Estimated by a model fitted to DFT

TiN in Fm-3m, Na_N-V_N pair, rock-salt by ML-estimated r2SCAN -> migration enthalpy 3.38 eV
quartz-type GeO2, +5 state of mobile interstitial Sb by surrogate r2SCAN -> diffusion barrier 1.68 eV
ZrO2 in P21/c, Al(Zr) diffusing via V(Zr) [-5], monoclinic by estimated HSE06 -> migration barrier 2.26 eV
C in Fd-3m, vacancy-assisted W on C sites (with V_C) carrying total charge -2, diamond-cubic by ML-predicted HSE06 -> kinetic barrier to long-range diffusion 8.1 eV
MgO, mobile interstitial Pt carrying total charge +1, rock-salt by ML-r2SCAN -> rate-limiting migration barrier 0.69 eV
Si, Re_i in the +2 charge state, diamond-cubic by estimated r2SCAN -> diffusion barrier 1.53 eV
rock-salt TaC, K_C bound to a nearest-neighbour C vacancy by estimated r2SCAN -> migration energy 3.73 eV
orthorhombic YF3, Cu_int in charge state +1 by estimated r2SCAN -> migration barrier 1.08 eV